amorphous Zr32Fe29La28Hf11 oxide / ML-r2SCAN+rVV10 (remark: a learned potential made the glass) / Young's modulus (Y) 105 GPa
amorphous Si–Al–B–O (24.9 at.% Si, 7 at.% Al, 3.2 at.% B and 65 at.% O) / ML-r2SCAN+rVV10 (remark: a learned potential made the glass) / Young's modulus (Y) 68 GPa